Values estimated by a neural network for possibly hypothetical materials (not calculations).

Mg3Rh2Ga9 in Immm by ML-r2SCAN meta-GGA => imaginary part of the dielectric constant due to interband transitions at 0.75 eV 43.7
WFe2As in P4/mmm by ML-r2SCAN meta-GGA => imaginary part of the dielectric constant due to interband transitions at 0.75 eV 47.6
Sc6TlSe5 in C2/m by ML-r2SCAN+rVV10 => imaginary part of the dielectric constant due to interband transitions at 0.75 eV 21.2
Hf4ScZn7CoRh5 in R3m by ML-r2SCAN meta-GGA => imaginary part of the dielectric constant due to interband transitions at 0.75 eV 50.3
Zr6ZnGa in P4/mmm by ML-r2SCAN meta-GGA => imaginary part of the dielectric constant due to interband transitions at 0.75 eV 64
La9Th2Sb2Ru3Pt24 in P-6m2 by ML-r2SCAN meta-GGA => imaginary part of the dielectric constant due to interband transitions at 0.75 eV 46.2
UGeS in I4/mmm by ML-r2SCAN meta-GGA => imaginary part of the dielectric constant due to interband transitions at 0.75 eV 28.7
CoNiZnAl in C2/m by ML-r2SCAN meta-GGA => imaginary part of the dielectric constant due to interband transitions at 0.75 eV 34.3
Sc4TaZr3N8 in R-3m by ML-r2SCAN meta-GGA => imaginary part of the dielectric constant due to interband transitions at 0.75 eV 16.6
Ti2V2CrFeCo3 in C2/m by ML-r2SCAN meta-GGA => imaginary part of the dielectric constant due to interband transitions at 0.75 eV 38.6
LuGaSb in I4/mmm by ML-r2SCAN meta-GGA => imaginary part of the dielectric constant due to interband transitions at 0.75 eV 29.4
La4PdPtAu2 in P2/m by ML-r2SCAN meta-GGA => imaginary part of the dielectric constant due to interband transitions at 0.75 eV 28.0
Hf3Pt7P4 in C2/m by ML-r2SCAN meta-GGA => imaginary part of the dielectric constant due to interband transitions at 0.75 eV 29.2
Zr4Ga15Si7IrW7 in P4/mmm by ML-r2SCAN meta-GGA => imaginary part of the dielectric constant due to interband transitions at 0.75 eV 40.0
Zr2Rh4Ni2B in I4/mmm by ML-r2SCAN meta-GGA => imaginary part of the dielectric constant due to interband transitions at 0.75 eV 20.5
Cu2AgSn in Amm2 by ML-r2SCAN meta-GGA => imaginary part of the dielectric constant due to interband transitions at 0.75 eV 40.0
Hf2CuPt in Pmn2_1 by ML-r2SCAN meta-GGA => imaginary part of the dielectric constant due to interband transitions at 0.75 eV 46.5
Y6Pd5Ga in Cmmm by ML-r2SCAN meta-GGA => imaginary part of the dielectric constant due to interband transitions at 0.75 eV 37.7
BaY2In6 in R3 by ML-r2SCAN meta-GGA => imaginary part of the dielectric constant due to interband transitions at 0.75 eV 47.0
Lu2Sn5 in Pmmn by ML-r2SCAN meta-GGA => imaginary part of the dielectric constant due to interband transitions at 0.75 eV 66
TaPtB in Cmcm by ML-r2SCAN meta-GGA => imaginary part of the dielectric constant due to interband transitions at 0.75 eV 31.7
La3Rh2PtGa3 in Pnma by ML-r2SCAN meta-GGA => imaginary part of the dielectric constant due to interband transitions at 0.75 eV 48.2
Pt3IrPd7 in Cmcm by ML-r2SCAN meta-GGA => imaginary part of the dielectric constant due to interband transitions at 0.75 eV 96
Ta2V6Cu3AgSn4 in I-4m2 by ML-r2SCAN meta-GGA => imaginary part of the dielectric constant due to interband transitions at 0.75 eV 30.5
Ir3In2S2 in C2/m by ML-r2SCAN meta-GGA => imaginary part of the dielectric constant due to interband transitions at 0.75 eV 18.1
Ru6SmGe in R-3m by ML-r2SCAN meta-GGA => imaginary part of the dielectric constant due to interband transitions at 0.75 eV 73
ZrCoPt in I4/mmm by ML-r2SCAN meta-GGA => imaginary part of the dielectric constant due to interband transitions at 0.75 eV 31.2
RhO6Mg2 in Fmmm by ML-r2SCAN meta-GGA => imaginary part of the dielectric constant due to interband transitions at 0.75 eV 7.2
Pb4CsO2 in Cmcm by ML-r2SCAN meta-GGA => imaginary part of the dielectric constant due to interband transitions at 0.75 eV 9.9
Ba2Bi2Cu in P4/mmm by ML-r2SCAN meta-GGA => imaginary part of the dielectric constant due to interband transitions at 0.75 eV 6.7
MgGe2 in P6_3/mmc by ML-r2SCAN meta-GGA => imaginary part of the dielectric constant due to interband transitions at 0.75 eV 6.7
Hf2VAu in Amm2 by ML-r2SCAN meta-GGA => imaginary part of the dielectric constant due to interband transitions at 0.75 eV 43.4